ML-r2SCAN gives Zr2Rh on an AlSb(001) substrate an interfacial energy of 0.1 J/m².
ML-RPBE gives AuTa2F12(30-2) in P-1 an E_ads(N) from RPBE of 3.1 eV.
ML-r2SCAN predicts that Sc2(SO3)3 in P63/m (T = 300 K) has an isotope-pure lattice thermal conductivity (LTC) of 1.2 W/(m K).
ML-r2SCAN+rVV10 predicts that Li3YSb2 in P-3m1 has a K0 of 48 GPa.
ML-HSE06 gives Ta4BiSbO13 in P-1 an estimated bandgap energy of 3.9 eV.
ML-HSE06 + spin-orbit coupling gives Si0.75Ge0.25/Si0.9375Ge0.0625 on Ge(001) (remark: this method failed a lab check) a VBO (Si0.75Ge0.25 relative to Si0.9375Ge0.0625) of 0.1 eV.
ML-r2SCAN with HSE06 band edges predicts that Zr2Ni on an AlSb(001) substrate (remark: this method failed a lab check) has a Schottky barrier to the conduction band of 0.9 eV.
ML-DD-RSH-CAM predicts that Cu at an interstitial site in La3S3Cl2F in P4/nmm (remark: further charges may be stable) has a (+/0) CTL above the VBM of 2.6 eV.